ML-r2SCAN gives W6Mo5Cr (space group P-1) an elastic modulus of 365 GPa.